Estimates, from a fitted model

Columns: ML-estimated band gap [eV]; ML-estimated formation energy [eV atom⁻¹]; ML-estimated incompressibility [gigapascals]
Tl4Si(PS3)4: 2.68 -0.48 20.0
CsYbO2: 4.24 -2.93 78
Cu2MoO4: 2.44 -1.35 69
LiZn2Ga0.94Al0.06O4: 4.07 -2.09 113
BiErO9Se2: 3.73 -1.58 77
Fe0.06Cu0.94O: 1.48 -0.83 133
In2Na2S6Sn: 2.65 -0.90 24.0
Ca0.85Eu0.15B6: 1.12 -0.46 156
Ag3In3Ir2S4Te6: 0.61 -0.37 52
GaRb3S3: 3.53 -1.35 21.3
BCl2CsO3Zn2: 6.34 -2.10 26.4
BaO11P2Ta2: 4.03 -2.97 64
Ge0.03O5Si1.47Sr0.97Ti0.52: 4.16 -3.27 109
F9K4PS4V2: 2.12 -2.43 20.9
Zn0.93Zr0.07O: 3.38 -1.95 138
AsNa3Se11Ta2: 1.56 -0.71 22.1
Ge0.28C0.72O2: 6.75 -1.55 16.9
Gd2K2Sb2Te0.3Se8.7: 1.34 -1.10 27.5
Er2Al2V4SnO18: 3.08 -2.84 126
Ba0.8Mn1.2CaMoO6: 1.63 -2.63 124
CuAu0.5O0.5: 1.27 -0.32 102
Cu3NaSe5Sr2: 0.79 -1.10 43.7
La0.42Y0.58H3: 2.27 -0.62 73
Cs2O10Sb2Sn3: 3.30 -1.85 78